A machine-learned model estimated all of the following values to approximate the stated functional; they are not calculations or measurements. Some random noise has been added.

The table lists the ML-predicted DFT (r2SCAN) film-substrate work of separation (including relaxation, with the impurity remaining on the surface where it is more stable) for the interface between Ir(111) and HfO2(111) (baddeleyite type) containing 9.2e14 atoms/cm² of Ti (remark: not checked against measurements) as about 1.9 J/m^2.
The short answer is that the ML-predicted DFT (r2SCAN) relaxed separation work for the In(101)/sinoite-type Si2N2O(010) junction incorporating 2.3e14 atoms/cm² of N (remark: not checked against measurements) is about 1.9 J/m^2.
Within ML-predicted r2SCAN+rVV10, the relaxed interfacial work of separation for Rh(001) bonded to monazite-type LaPO4(010) with H at 0.50 monolayer coverage in between (remark: this method failed a lab check: a work of adhesion's change between two substrates) comes to 0.8 J/m^2.
Turning to the interface between Cu(111) and Ga2O3(010) (β-gallia type) containing B at 5.8 atoms per nm² (remark: not checked against measurements), the ML-predicted DFT (r2SCAN) impurity-modified work of separation amounts to 1.2 J/m^2.
